# Approximate values from a learned model for materials that may not exist

- BRhO$_3$ in Pnma, (201) facet: ML-r²SCAN+rVV10 γ$_{surf}$ 1.72 J/m^2
- orthorhombic NdSi2B2(111) in Fddd: ML-r2SCAN meta-GGA γ$_{surf}$ 1.15 J/m^2
- Rb$_2$PdTe$_2$ in Immm, (121) facet: ML-r²SCAN+rVV10 γ$_{surf}$ 0.41 J/m^2
- LiSc2Mg2AlB12 in Pmc21, (110) surface: ML-r2SCAN meta-GGA γ$_{surf}$ 2.20 J/m^2